| Formula | Space group | Theory | Result |
|---|---|---|---|
| LaGaN<sub>2</sub> | #122 | ML-HSE06 hybrid DFT | clamped-ion dielectric permittivity ε(∞) 6.84 |
| ordered AlCdAsSe<sub>0.5</sub>S<sub>0.5</sub> | #160 | ML-HSE06 hybrid DFT | clamped-ion dielectric permittivity ε(∞) 6.78 |
| elpasolite K<sub>2</sub>NaCrF<sub>6</sub> | - | ML-r²SCAN+U and HSE06 | clamped-ion dielectric permittivity ε(∞) 2.06 |
| CuCdInS<sub>3</sub> | #20 | ML-r2SCAN meta-GGA | optical dielectric constant calculated with r2SCAN 7.74 |
| Ce(HSiO<sub>2</sub>)<sub>3</sub> | #160 | ML-HSE06 hybrid DFT | clamped-ion dielectric permittivity ε(∞) 2.67 |
| TbScV<sub>5</sub>Cu<sub>3</sub>O<sub>16</sub> | #2 | ML-r²SCAN+U and PBEsol+U | clamped-ion dielectric permittivity ε(∞) 9.5 |
| K<sub>3</sub>SnTaSi<sub>3</sub>O<sub>12</sub> | #9 | ML-r2SCAN meta-GGA | optical dielectric constant calculated with r2SCAN 2.90 |
| Na<sub>2</sub>Ni<sub>2</sub>Mo<sub>3</sub>O<sub>12</sub> | #1 | ML-HSE06 hybrid DFT | clamped-ion dielectric permittivity ε(∞) 3.33 |
| CoFeO(AsO<sub>4</sub>) | #62 | ML-r²SCAN+U and HSE06 | clamped-ion dielectric permittivity ε(∞) 3.97 |
| potassium ferrite (KFeO<sub>2</sub>) | #15 | ML-r²SCAN+U and PBEsol+U | clamped-ion dielectric permittivity ε(∞) 3.71 |
| Rb<sub>2</sub>NaC<sub>6</sub>N<sub>9</sub> | #176 | ML-HSE06 hybrid DFT | clamped-ion dielectric permittivity ε(∞) 2.42 |
| CoCaP2O7 | Pmmm | ML-PBEsol+U | clamped-ion dielectric permittivity ε(∞) 3.04 |
| Li<sub>9</sub>Mg<sub>2</sub>B<sub>4</sub>As<sub>3</sub>O<sub>20</sub> | #81 | ML-r2SCAN meta-GGA | optical dielectric constant calculated with r2SCAN 2.77 |
| BaCaSbF<sub>9</sub> | #4 | ML-r2SCAN meta-GGA | optical dielectric constant calculated with r2SCAN 2.13 |
| LaNiW<sub>2</sub>O<sub>8</sub> | #2 | ML-HSE06 hybrid DFT | clamped-ion dielectric permittivity ε(∞) 4.76 |
| CoGaCrO<sub>4</sub> | #91 | ML-r2SCAN meta-GGA | optical dielectric constant calculated with r2SCAN 4.83 |